Crystal	Space group	Functional	Log moment slope with log volume
tetragonal Au$_{3}$IrMg$_{4}$	#123	ML-r²SCAN	2.39